NH4GaAsO4F in Cc by ML-r2SCAN+rVV10 => formation energy from the elements -1.38 eV/atom